Approximate values: calculated results with some random noise added.

Entry for the Zn0.9375Mg0.0625S0.0625Se0.9375/Zn0.5625Cd0.4375S0.875Te0.125 heterojunction (substrate: GaAs(110)): approximate HSE06 + spin-orbit coupling electron barrier from the first layer into the second = about -0.4 eV.
Approximate DFT (r2SCAN) lowest energy found relative to the nearest pair (charge 0, 4.47 Å apart) for Be on Ga's site next to Ti on Ga's site in beta-Ga2O3 (C2/m): 0.23 eV.
Question: For the zirconium-zirconium pair (Zr_{Al}–Zr_{Al}) in 2H-AlN, what is the transition level above valence band (+2/+1) in approximate PBE0? Answer: 3.71 eV.
Question: For a substitutional Sn impurity (Ga or In site) at the In0.25Ga0.75As/GaAs(001) interface (at a coverage of 1.56 × 10¹⁴ atoms cm⁻²), what is the segregation energy (from the interior of In0.25Ga0.75As) in approximate hybrid DFT (HSE06)? Answer: about 0.04 eV.
Applied to the Zn0.375Cd0.625S0.6875Te0.3125/Zn0.125Cd0.875S0.625Se0.375 heterojunction (substrate: InP(110)), approximate HSE06 + spin-orbit coupling gives the electron barrier from the first layer into the second as -0.26 eV.
